Surrogate-model predictions

We ran surrogate HSE06 hybrid DFT on the H–Te complex (Hᵢ–Te(O)) in beta-Ga₂O₃ and found that its binding energy of the complex for EF at the CBM (energy cost of separating the pair) is 0.13 eV.
When the Cr–S complex (Crᵢ–S(O)) in monoclinic HfO₂ (P2₁/c, no. 14) is calculated with surrogate HSE06 hybrid DFT, the binding energy of the complex for S(O)⁴⁺ + Crᵢ⁴⁺ → (S(O)-Crᵢ)⁸⁺ (energy cost of separating the pair) is -2.55 eV.
We ran estimated HSE06 hybrid DFT on the Fe–B complex (Feᵢ–B(C)) in 4H-SiC (P6₃mc, no. 186) and found that its binding energy of the complex for B(C)⁻ + Feᵢ⁺ → (B(C)-Feᵢ)⁰ (energy cost of separating the pair) is 1.08 eV.
We ran ML-estimated HSE06 hybrid DFT on the Na–Na complex (Naᵢ–Na(Si)) in quartz (SiO₂) (P3₂21, no. 154) and found that its binding energy of the complex for Na(Si)⁻ + Naᵢ⁺ → (Na(Si)-Naᵢ)⁰ (energy cost of separating the pair) is 2.33 eV.
We ran ML-predicted HSE06 hybrid DFT on Li on Zr's site next to W on Zr's site in monoclinic ZrO2 (P21/c) and found that its binding energy of the complex for neutral defects (energy cost of separating the pair) is 4.59 eV.